The following values are all machine-learning estimates of the named functional's results, rather than calculations or measurements. Some random noise has been added.

Evaluating the relaxed film-substrate work of separation for CuAu(101) in contact with TaSi2(11-21) (C40 structure) across an interface containing Cl at a dose of 7.8e14 cm^-2 (remark: not checked against measurements) with estimated r2SCAN gives 0.3 J/m2.
With exchange and correlation described by estimated r2SCAN, the relaxed work of separation (cost per unit area of detaching the film, with the impurity on the more favourable face) for Ni(111) bonded to N-ended Ta2N(-12-11) (ε-Fe2N structure) with 3.9 atoms/nm² of S in between (remark: not checked against measurements) is 1.75 J/m2.
With estimated r2SCAN+rVV10, the interfacial work of separation (both surfaces relaxed, impurity retained by the one that binds it more strongly) for the Ag(111)/YF3(001) (β-YF3 structure) boundary decorated with 13.8 atoms/nm² of O (remark: this method failed a lab check: a work of adhesion's change between two substrates) is about 0.7 J/m².
The work of separation (relaxed, with the impurity staying on whichever surface gives the lower energy) for Y(0001) deposited over an amount of N equivalent to 1.56 ML on MgO(001) (rock salt structure) (remark: this method failed a lab check: a work of adhesion's change between two substrates), according to estimated r2SCAN+rVV10, is 0.3 J/m2.
The relaxed work of separation (cost per unit area of detaching the film, with the impurity on the more favourable face) obtained with estimated r2SCAN for the Ir(111)/PtCoO2(11-20) (delafossite structure) interface with 4.3e14 N atoms per square centimetre (remark: not checked against measurements) is 1.4 J/m2.
[estimated r2SCAN+rVV10] The relaxed separation work (lower of the values for leaving the impurity on the film or on the substrate) for the Li(110)/ZrN(001) (rock salt structure) junction incorporating 0.92 ML of B (remark: this method has passed no lab check, and failed one on pairs that react) is 1.91 J/m2.
With the estimated r2SCAN+rVV10 functional, the work of separation (relaxed separated slabs minus the joined interface, per unit area, with the impurity on its preferred side) for Ta2Si(112) (CuAl2 structure) covered first with B at 0.82 monolayer coverage and then with CuAu(101) (remark: this method has passed no lab check, and failed one on pairs that react) works out to 2.6 J/m2.
For reference, the estimated r2SCAN relaxed interfacial work of separation for the Ag(111)-on-Ta3N5(110) (pseudobrookite structure) interface carrying 0.38 ML of N (remark: not checked against measurements) is 0.0 J/m².
Estimated r2SCAN+rVV10 puts the relaxed separation work for W(110) in contact with rutile-type IrO2(100) across an interface containing 1.2e15 atoms/cm² of H (remark: this method has passed no lab check, and failed one on pairs that react) at about 3.4 J/m2.
